NaHfAgBr6 (C2/c)
functional: ML-HSE06
predicted band gap: 3.57 eV